ML-r²SCAN predicts that Hf and V on each other's sites in HfVGe (space group P4/nmm) (charge: 0) has an energy to exchange two nearby atoms of 1.87 eV.